Compound & Space group & Method & Estimated band gap [eV] \\
\hline
orthorhombic Sc10NbO24 & Pnma & ML-DFT-r2SCAN & 0.3 \\
tetragonal SrMg2Zr3P6 & P4/mbm & ML-DFT-r2SCAN & 0.0 \\